Properties predicted by machine learning

ML-hybrid DFT (HSE06) run on monoclinic VO2·H2O (space group C2/c, No. 15) finished: electronic permittivity = 3.71
ML-DFT (r2SCAN) run on rhombohedral Mg3Zn2O5 (space group R-3m, No. 166) finished: mean linear thermal expansion at 300 K = 11.8 ppm/K
ML-DFT (r2SCAN) run on stack with a mixed oxide of titanium (75%) and zirconium (25%) between amorphous SiO2 and amorphous HfO2 (remark: a learned potential made the glass; this method failed a lab check; the HfO2 is largely crystalline) finished: threshold shift = -0.066 V
ML-r2SCAN+rVV10 with HSE06 band edges run on Au(111) on LaPO4(010) (monazite structure) finished: electron barrier = 4.42 eV
ML-r2SCAN+rVV10 run on amorphous Sb13S48Se39 (remark: a learned potential made the glass) finished: Young's modulus = 12.8 GPa
ML-DFT (r2SCAN) run on monoclinic Y7Bi3O10Br10 (space group Pm, No. 6) finished: bulk modulus = 32.3 GPa
ML-r2SCAN+rVV10 run on gold(100)/tantalum monoboride (010) interface (remark: this method failed a lab check) finished: work of separation = 4.24 J/m²
ML-r2SCAN+rVV10 run on tetragonal Ba2LaSbO3 (space group P4/nmm, No. 129), (100) surface plane finished: surface energy = 0.66 J/m²
ML-DFT (r2SCAN) run on orthorhombic CaSiSe (space group Pmma, No. 51) finished: shear modulus = 32.6 GPa
ML-DFT (r2SCAN) run on LaCN2 (space group Pnma) finished: formation energy = -0.99 eV per atom
ML-DFT (r2SCAN) run on trigonal Mn3NiP3Pd2 (space group P-31m, No. 162) finished: formation energy = -0.54 eV per atom
ML-DFT (r2SCAN) run on rhombohedral ZnAlAsS (space group R3m, No. 160) finished: mean linear thermal expansion at 300 K = 6.6 ppm/K
ML-DFT (r2SCAN) run on La0.6Si0.4O0.904N0.531 glass (remark: a learned potential made the glass) finished: formation energy = -2.65 eV/atom
ML-r2SCAN+U run on orthorhombic Hg2ZrO4 (space group Pmmm, No. 47) finished: bulk modulus = 101 GPa
ML-DFT (r2SCAN) run on trigonal Y11Al16Sb6Au4 (space group P3221, No. 154) finished: predicted band gap = 0.00 eV
ML-r2SCAN+rVV10 run on Y4SiSb2Te (space group Imm2) finished: plasma frequency = 2.08 eV
ML-r2SCAN+rVV10 run on tetragonal Hg4VS5 (space group I4/m, No. 87) finished: predicted band gap = 0.00 eV
ML-DFT (r2SCAN) run on cubic Co4Ga3Ge (space group Im-3m, No. 229), neutral Ga vacancy (V_Ga), μ_Ga at the Ga-rich limit finished: formation energy = 0.55 eV
ML-DFT (r2SCAN) run on Ti78Mo11Si11 glass (remark: a learned potential made the glass) finished: density = 5.14 g/cm³
ML-DFT (r2SCAN) run on La8PdZn2 (space group C2/m) finished: predicted band gap = 0.00 eV
ML-r2SCAN+rVV10 run on silver(111)/CuAl2-type dinickel boride (101) (remark: this method failed a lab check) finished: work of separation = 2.76 J/m²
ML-r2SCAN+rVV10 run on Tm4B7PIr12 (space group P4), (001) surface finished: work function = 4.58 eV
ML-DFT (r2SCAN) run on crystalline PtTc on an amorphous alumina substrate, interfacial oxygen 2 nm⁻² (remark: a learned potential made the glass; this method failed a lab check) finished: effective work function = 5.27 eV
ML-DFT (r2SCAN) run on cubic TiAuGa (space group F-43m, No. 216) finished: electron effective mass = 0.84 electron masses